Machine-learning estimates, not calculations

According to ML-estimated HSE06, Mg incorporated on the Al sublattice adjacent to Si incorporated on the Al sublattice in AlAs has a binding energy ((Mg_Al-Si_Al)^0 from Mg_Al^-1 + Si_Al^+1, > 0 is attractive) of 0.4 eV. According to estimated HSE06, In incorporated on the Hf sublattice adjacent to Li incorporated on the Hf sublattice in monoclinic HfO2 (P21/c) has a binding energy ((In_Hf-Li_Hf)^-4 from In_Hf^-1 + Li_Hf^-3, > 0 is attractive) of -0.49 eV. At the ML-HSE06 level, I incorporated on the O sublattice adjacent to Si incorporated on the Zr sublattice in monoclinic HfZrO4 (Pc) (an ordered alloy) shows a binding energy ((I_O-Si_Zr)^+3 from I_O^+3 + Si_Zr^0, > 0 is attractive) of 2.06 eV. At the ML-HSE06 level, an interstitial Mn atom adjacent to an interstitial N atom in Si shows a binding energy ((Mn_i-N_i)^+1 from Mn_i^+1 + N_i^0, > 0 is attractive) of 2.12 eV.